# Surrogate-model predictions for materials that may not exist (not simulated directly)

We ran ML-r2SCAN on La19Y3Mg2Ge12C8 (space group Pmmn) and found that its rigidity modulus is 40 GPa.
When CaMn(PO4)2 (space group C2/m) is calculated with ML-r2SCAN+U, the estimated energy band gap is 1.9 eV.